ML-DFT-r2SCAN gives glassy Si-Zr-O-N (cation ratio Si:Zr = 83:17, N/(N+O) = 0.65) (remark: a learned potential made the glass) a DC dielectric constant of 9.7. ML-DFT-r2SCAN gives glassy zinc magnesium oxide (Mg/(Zn+Mg) = 0.48) (remark: a learned potential made the glass) a DC dielectric constant of 10.8. ML-DFT-r2SCAN predicts that glassy TiHfLaOx (Ti:Hf:La = 46:29:25) (remark: a learned potential made the glass) has a DC dielectric constant of 24.2. ML-DFT-r2SCAN predicts that glassy HfAlGeOx (Hf:Al:Ge = 61:23:16) (remark: a learned potential made the glass) has a DC dielectric constant of 14.8. ML-DFT-r2SCAN predicts that glassy ZnSiOx (Zn:Si = 63:37) (remark: a learned potential made the glass) has a DC dielectric constant of 8.7. ML-DFT-r2SCAN gives amorphous Te60La29In11 oxide (remark: a learned potential made the glass) a DC dielectric constant of 17.7. ML-DFT-r2SCAN gives amorphous Si58W29Co13 oxynitride with 40% N (remark: a learned potential made the glass) a DC dielectric constant of 8.8. ML-DFT-r2SCAN predicts that glassy LaSiHfOx (La:Si:Hf = 74:20:6) (remark: a learned potential made the glass) has a DC dielectric constant of 21.3. ML-DFT-r2SCAN predicts that amorphous La31Ba25Ca22Si22 oxynitride with 30% N (remark: a learned potential made the glass) has a DC dielectric constant of 18.7. ML-DFT-r2SCAN predicts that amorphous Ti35K31Zr28Ge6 oxide (remark: a learned potential made the glass) has a DC dielectric constant of 15.5. ML-DFT-r2SCAN predicts that amorphous Si61P27B12 oxide (remark: a learned potential made the glass) has a DC dielectric constant of 4.04. ML-DFT-r2SCAN gives glassy silicon germanium oxide (Si0.93Ge0.07O2) (remark: a learned potential made the glass) a DC dielectric constant of 3.86. ML-DFT-r2SCAN gives amorphous Ag85Ga10Mg5 oxide (remark: a learned potential made the glass) a DC dielectric constant of 16.6. ML-DFT-r2SCAN gives glassy YBSiOx (Y:B:Si = 39:37:24) (remark: a learned potential made the glass) a DC dielectric constant of 9.5. ML-DFT-r2SCAN gives glassy LaHfZrTiOx (La:Hf:Zr:Ti = 41:35:12:12) (remark: a learned potential made the glass) a DC dielectric constant of 22.6. ML-DFT-r2SCAN gives glassy Ge–Sb–Te–Se (12 at.% Ge, 54 at.% Sb, 18 at.% Te and 16 at.% Se) (remark: a learned potential made the glass) a DC dielectric constant of 39.7. ML-DFT-r2SCAN gives glassy SiAlZnGeOx (Si:Al:Zn:Ge = 69:13:9:9) (remark: a learned potential made the glass) a DC dielectric constant of 4.79. ML-DFT-r2SCAN predicts that glassy Ge–Sb–Te–Se (22 at.% Ge, 20 at.% Sb, 23 at.% Te and 35 at.% Se) (remark: a learned potential made the glass) has a DC dielectric constant of 24.7. ML-DFT-r2SCAN gives glassy InSnWOx (In:Sn:W = 50:37:13) (remark: a learned potential made the glass) a DC dielectric constant of 15.9. ML-DFT-r2SCAN predicts that glassy SnSiGaOx (Sn:Si:Ga = 39:35:26) (remark: a learned potential made the glass) has a DC dielectric constant of 9.3. ML-DFT-r2SCAN gives amorphous Al49C37H14 at 2.672 g/cm³ (remark: a learned potential made the glass) a DC dielectric constant of 12.7. ML-DFT-r2SCAN predicts that amorphous Nb90Si10 oxide (remark: a learned potential made the glass) has a DC dielectric constant of 20.7. ML-DFT-r2SCAN gives glassy Ge–Se–S (37 at.% Ge, 22 at.% Se and 41 at.% S) (remark: a learned potential made the glass) a DC dielectric constant of 8.6. ML-DFT-r2SCAN predicts that glassy Al-Hf-La-O-N (cation ratio Al:Hf:La = 65:20:15, N/(N+O) = 0.52) (remark: a learned potential made the glass) has a DC dielectric constant of 15.3. ML-DFT-r2SCAN predicts that glassy SiYHfSnOx (Si:Y:Hf:Sn = 27:26:25:22) (remark: a learned potential made the glass) has a DC dielectric constant of 13.2. ML-DFT-r2SCAN predicts that glassy Ge–Sb–Te–Se (29 at.% Ge, 4 at.% Sb, 41 at.% Te and 26 at.% Se) (remark: a learned potential made the glass) has a DC dielectric constant of 19.2. ML-DFT-r2SCAN predicts that glassy SiBAlOx (Si:B:Al = 82:14:4) (remark: a learned potential made the glass) has a DC dielectric constant of 3.76. ML-DFT-r2SCAN predicts that glassy SrNbOx (Sr:Nb = 92:8) (remark: a learned potential made the glass) has a DC dielectric constant of 14.3. ML-DFT-r2SCAN predicts that amorphous Al45Hf44Cu11 oxide (remark: a learned potential made the glass) has a DC dielectric constant of 14.1. ML-DFT-r2SCAN predicts that glassy strontium zinc oxide (Sr0.77Zn0.23O) (remark: a learned potential made the glass) has a DC dielectric constant of 13.6. ML-DFT-r2SCAN gives amorphous La77Fe15Ti8 oxide (remark: a learned potential made the glass) a DC dielectric constant of 24.5. ML-DFT-r2SCAN gives glassy Ba-Nb-Si-Zr-O-N (cation ratio Ba:Nb:Si:Zr = 40:40:13:7, N/(N+O) = 0.22) (remark: a learned potential made the glass) a DC dielectric constant of 16.0.